Learned estimates of DFT results.

Task: estimate the ML model of a dielectric-dependent hybrid + spin-orbit coupling result for the interface of KTaO₃ with PbGeO₃ on a (001) NdScO₃ substrate (remark: this method failed a lab check).
Answer: electron barrier from KTaO₃ into PbGeO₃ -1.87 eV

Task: estimate the ML model of a dielectric-dependent hybrid + spin-orbit coupling result for Ca0.5Pb0.5HfO3/Sr0.5Ca0.5HfO3 on SrTiO3(001) (remark: this method failed a lab check).
Answer: electron barrier from Ca₀.₅Pb₀.₅HfO₃ into Sr₀.₅Ca₀.₅HfO₃ 0.63 eV

Task: estimate the ML model of a dielectric-dependent hybrid + spin-orbit coupling result for the interface of β-In₀.₂₅Ga₁.₇₅O₃ with β-Al₁.₂₅In₀.₅Ga₀.₂₅O₃ on a (2̄01) β-Al₀.₂₅Ga₁.₇₅O₃ substrate (remark: this method failed a lab check).
Answer: electron barrier from β-In₀.₂₅Ga₁.₇₅O₃ into β-Al₁.₂₅In₀.₅Ga₀.₂₅O₃ 0.65 eV

Task: estimate the ML model of a dielectric-dependent hybrid + spin-orbit coupling result for the interface of β-Al₁.₂₅In₀.₅Ga₀.₂₅O₃ with β-AlIn₀.₂₅Ga₀.₇₅O₃ on a (2̄01) β-Al₁.₅In₀.₂₅Ga₀.₂₅O₃ substrate (remark: this method failed a lab check).
Answer: electron barrier from β-Al₁.₂₅In₀.₅Ga₀.₂₅O₃ into β-AlIn₀.₂₅Ga₀.₇₅O₃ 0.04 eV

Task: estimate the ML model of a dielectric-dependent hybrid + spin-orbit coupling result for the interface of SrZrO₃ with Ca₀.₅Pb₀.₅SnO₃ on a (001) AgNbO₃ substrate (remark: this method failed a lab check).
Answer: electron barrier from SrZrO₃ into Ca₀.₅Pb₀.₅SnO₃ -1.19 eV

Q: What does an ML model of a dielectric-dependent hybrid + spin-orbit coupling give for SrZrO3/PbHfO3 on PbZrO3(001) (remark: this method failed a lab check)?
A: The electron barrier from SrZrO₃ into PbHfO₃ is -1.23 eV.

Task: estimate the ML model of a dielectric-dependent hybrid + spin-orbit coupling result for the interface of β-Al₀.₇₅In₀.₅Ga₀.₇₅O₃ with β-AlIn₀.₂₅Ga₀.₇₅O₃ on a (2̄01) β-Ga₂O₃ substrate (remark: this method failed a lab check).
Answer: electron barrier from β-Al₀.₇₅In₀.₅Ga₀.₇₅O₃ into β-AlIn₀.₂₅Ga₀.₇₅O₃ 0.43 eV

Task: estimate the ML model of a dielectric-dependent hybrid + spin-orbit coupling result for the interface of PbHf₀.₂₅Sn₀.₇₅O₃ with CaHf₀.₅Ti₀.₅O₃ on a (001) LaInO₃ substrate (remark: this method failed a lab check).
Answer: electron barrier from PbHf₀.₂₅Sn₀.₇₅O₃ into CaHf₀.₅Ti₀.₅O₃ 0.36 eV

Task: estimate the ML model of a dielectric-dependent hybrid + spin-orbit coupling result for the interface of KTaO₃ with LaScO₃ on a (001) SrTiO₃ substrate (remark: this method failed a lab check).
Answer: electron barrier from KTaO₃ into LaScO₃ 2.69 eV

Task: estimate the ML model of a dielectric-dependent hybrid + spin-orbit coupling result for La0.5Bi0.5Al0.75Sc0.25O3/CaTiO3 on BiAl0.75Sc0.25O3(001) (remark: this method failed a lab check).
Answer: electron barrier from La₀.₅Bi₀.₅Al₀.₇₅Sc₀.₂₅O₃ into CaTiO₃ -0.63 eV

Q: What does an ML model of a dielectric-dependent hybrid + spin-orbit coupling give for the interface of β-In₀.₅Ga₁.₅O₃ with β-Al₁.₂₅In₀.₅Ga₀.₂₅O₃ on a (010) β-Ga₂O₃ substrate (remark: this method failed a lab check)?
A: The electron barrier from β-In₀.₅Ga₁.₅O₃ into β-Al₁.₂₅In₀.₅Ga₀.₂₅O₃ is 0.92 eV.

Task: estimate the ML model of a dielectric-dependent hybrid + spin-orbit coupling result for β-Al0.5In0.25Ga1.25O3/β-Al1.5In0.5O3 on β-Ga2O3(−201) (remark: this method failed a lab check).
Answer: electron barrier from β-Al₀.₅In₀.₂₅Ga₁.₂₅O₃ into β-Al₁.₅In₀.₅O₃ 0.73 eV

Task: estimate the ML model of a dielectric-dependent hybrid + spin-orbit coupling result for the interface of Ba₀.₅Pb₀.₅Sn₀.₅Ti₀.₅O₃ with Ca₀.₅Pb₀.₅Sn₀.₅Ti₀.₅O₃ on a (001) KTa₀.₅Nb₀.₅O₃ substrate (remark: this method failed a lab check).
Answer: electron barrier from Ba₀.₅Pb₀.₅Sn₀.₅Ti₀.₅O₃ into Ca₀.₅Pb₀.₅Sn₀.₅Ti₀.₅O₃ 0.06 eV

Q: What does an ML model of a dielectric-dependent hybrid + spin-orbit coupling give for the interface of Y₀.₅Bi₀.₅Al₀.₂₅In₀.₇₅O₃ with LaAlO₃ on a (001) SrTiO₃ substrate (remark: this method failed a lab check)?
A: The electron barrier from Y₀.₅Bi₀.₅Al₀.₂₅In₀.₇₅O₃ into LaAlO₃ is 0.43 eV.

Q: What does an ML model of a dielectric-dependent hybrid + spin-orbit coupling give for the interface of β-Al₁.₂₅In₀.₂₅Ga₀.₅O₃ with β-Al₀.₇₅Ga₁.₂₅O₃ on a (010) β-Al₀.₂₅Ga₁.₇₅O₃ substrate (remark: this method failed a lab check)?
A: The electron barrier from β-Al₁.₂₅In₀.₂₅Ga₀.₅O₃ into β-Al₀.₇₅Ga₁.₂₅O₃ is 0.05 eV.

Task: estimate the ML model of a dielectric-dependent hybrid + spin-orbit coupling result for the interface of CaSnO₃ with SrSnO₃ on a (001) K₀.₅Na₀.₅NbO₃ substrate (remark: this method failed a lab check).
Answer: electron barrier from CaSnO₃ into SrSnO₃ -0.32 eV